Estimates only: a machine-learned model predicted what each named method would give, and no value below is a calculation or measurement. Some random noise has been added.

The complex binding energy for neutral pair from neutral constituents (energy released on pairing) that surrogate HSE06 assigns to Ba on Hf's site next to Pd on Hf's site in HfZrO4 (Pc, an ordered alloy) is 0.8 eV.
Using surrogate HSE06, we find that the E_b for neutral pair from neutral constituents (positive = bound) for the (Te_Ge + Li_i) complex in diamond-cubic Ge (Fd-3m) is 0.4 eV.
For Ca occupying one Mo site and an added Mo atom on top of the layer in adjacent positions in the ML MoS$_2$ lattice, surrogate HSE06 gives the pair binding energy (neutral charge states, negative if unbound) as 1.83 eV.
In this work, the binding energy (positive if they attract) (between neutral defects) for a missing Ca atom complexed with a Zn substitutional on Ca (VCa–ZnCa) in CaF2 (Fm-3m, no. 225) at the surrogate HSE06 level is 0.7 eV.
If surrogate HSE06 is used for a vacancy whose nearest neighbours include two In in germanium (Ge) after capturing a single Pd interstitial (remark: all defects neutral), the resulting interstitial trapping energy is about 2.3 eV.
The table lists the surrogate r2SCAN+rVV10 relaxed separation work for Sb(0001) on C54-structured TiSi$_2$(001) with 4.4 atoms of O per square nanometre trapped beneath the film (remark: this method has passed no lab check, and failed one on pairs that react) as 0.7 J m⁻².
In the surrogate r²SCAN description of Mo(110) in contact with TaN-ended Ta$_2$N(10$\bar{1}$1) across an interface containing B at a dose of 1.4e15 cm^-2 (remark: not checked against measurements), the work of separation after relaxation is about 3.4 J m⁻².
What does surrogate r²SCAN give for the bulk-to-interface segregation energy of the Ag interstitial at the boundary between Si(110) and a film of HfRh$_3$ (relaxed from COD 1537856) (remark: an idealized interface)? -3.49 eV.
With exchange and correlation described by surrogate HSE06, the binding energy (positive if bound) for neutral defects for interstitial B next to interstitial Ru in 2H-WSe2 (P63/mmc) is 0.9 eV.
The surrogate r²SCAN best-site segregation energy for an interstitial F atom at the plane of contact between amorphous Sc$_{0.9}$Al$_{0.1}$O$_{1.5}$ and Si(100) (remark: an idealized interface; a learned potential made the glass) is -2.4 eV.
Q: What is the surrogate r²SCAN interface segregation energy for Nb$_3$Rh (relaxed from COD 1538197) on Si(110) with one Mg atom in place of a host Si atom at the interface (remark: an idealized interface)? A: about -3.3 eV.
In the case of a F-on-Ge substitution adjacent to a H-on-Si substitution (F_{Ge}–H_{Si}) in zinc-blende SiGe (an ordered alloy), the binding energy (positive if they attract) (between neutral defects) from surrogate HSE06 is about 2.7 eV.
For a system consisting of a substitutional Si dopant complexed with a substitutional vanadium dopant in α-Ge, the surrogate HSE06 pairing energy for neutral defects (positive means attraction) is 0.3 eV.
In the surrogate r²SCAN description of substitutional Mg on the Ge site at the interface of Pt$_2$Sn$_3$ (relaxed from COD 1522860) on Ge(110) (remark: an idealized interface), the solute segregation energy (energy with the dopant at its preferred interface site less that with it in the semiconductor) is -1.5 eV.
Property: complex binding energy (neutral defects, isolated defects minus complex); system: the Auᵢ-Ag_Ge complex in zincblende Si₀.₅Ge₀.₅ (ordered alloy); surrogate HSE06 value: about 1.2 eV.
Applied to silicon-I containing the Ni_i defect attached to the vacancy-centred Mg3V cluster (remark: all defects neutral), surrogate HSE06 gives the stepwise interstitial binding energy as about 1.50 eV.
